Estimated by a model fitted to DFT

## Ni(001)/TaN-terminated Ta2N(10−11)
ML-predicted r2SCAN+rVV10 results
remark: this method has passed no lab check, and failed one on pairs that react
W_sep: 3.57 J/m²

## cubic NbC(100) with a trigonal PtSe2(0001) overlayer
ML-predicted r2SCAN+rVV10 results
W_sep: 0.94 J/m²